Surrogate-model predictions

## theta-Al2O3 (C2/m), Ti on Al's site next to interstitial K
estimated DFT-HSE06 results
E_bind (neutral defects, positive if bound): 1.86 eV

## beta-Ga2O3, W-on-Ga substitution paired with an Al-on-Ga substitution (WGa–AlGa)
estimated DFT-HSE06 results
E_bind (Al_{Ga}^{0} + W_{Ga}^{+1} ⇌ (Al_{Ga}–W_{Ga})^{+1}, positive if bound): -0.05 eV

## diamond cubic Si (No. 227), Au substitutional paired with an Al substitutional (AuSi–AlSi)
surrogate DFT-HSE06 results
E_bind (E_F at the CBM, positive if bound): 0.31 eV

## quartz (SiO2) (No. 154), Na-on-Si substitution paired with a Ga-on-O substitution (NaSi–GaO)
ML-predicted DFT-HSE06 results
E_bind (Ga_{O}^{+1} + Na_{Si}^{0} ⇌ (Ga_{O}–Na_{Si})^{+1}, positive if bound): 8.35 eV

## 2H-MoS2, K in an interstitial position paired with an In-on-Mo substitution (K_{i}–In_{Mo})
estimated DFT-HSE06 results
E_bind (E_F at the VBM, positive if bound): 0.51 eV

## ordered Hf0.5Zr0.5O2 (No. 7), Zr vacancy paired with a La-on-Zr substitution (VZr–LaZr), compositionally ordered alloy
ML-estimated DFT-HSE06 results
E_bind (La_{Zr}^{-1} + V_{Zr}^{-4} ⇌ (La_{Zr}–V_{Zr})^{-5}, positive if bound): -0.14 eV

## 3C-SiC (No. 216), Sr-on-Si substitution paired with a Cl-on-C substitution (SrSi–ClC)
ML-estimated DFT-HSE06 results
E_bind (neutral defects, positive if bound): 4.68 eV

## alpha-GaN, Mo-on-Ga substitution paired with a Li-on-Ga substitution (MoGa–LiGa)
surrogate DFT-HSE06 results
E_bind (E_F at the CBM, positive if bound): 0.51 eV